# Estimates from a network trained on simulations for known or invented materials (not first-principles results)

With ML-r²SCAN, we obtain for orthorhombic CsAlCrCdFeSe6 in Imma a maximum local magnetic moment of 3.6 Bohr magnetons.